These calculated values have been blurred a little, so none is exact.

According to approximate HSE06 hybrid DFT, the binding energy (positive if they attract) (Fermi level at the conduction band's bottom) for Mg replacing Ga complexed with the Ga self-interstitial in monoclinic Ga2O3 equals about 0.51 eV.
For WS2 on Mo0.5W0.5Se2 (remark: this method failed a lab check: barrier for holes), approximate r2SCAN+rVV10 with HSE06 band edges gives the hole barrier from the lower sheet into the upper as 0.7 eV.
Within approximate HSE06 + SOC, the shift of the electron barrier for substitutional Ga on Si site 7 (4 Ti, 2 Ge and 2 Si neighbors) in the amorphous Ti0.33(Si,Ge)0.67 contact layer on Si0.5Ge0.5 (sample 4) comes to -0.02 eV.
Note that the approximate HSE06 + SOC shift of the electron barrier for As for Si in plane 5 (site 1, with 4 Si as neighbours) at a contact of amorphous Ti0.50Si0.50 on Si, sample 14 is -0.73 eV.
For the Fe3Si/AlGaN2(0001) metal-semiconductor junction (remark: this method failed its lab check), the hole barrier expected from approximate r2SCAN with HSE06 band edges is 2.30 eV.
